# Machine-learning estimates for real and hypothetical materials (not simulated directly)

cubic RhNiBa2Si6 (Fm-3m, No. 225) / ML-r²SCAN / plasma frequency ω_p 3.5 eV
cubic Al10Ta (Fd-3m, No. 227) / ML-r²SCAN / plasma frequency ω_p 3.2 eV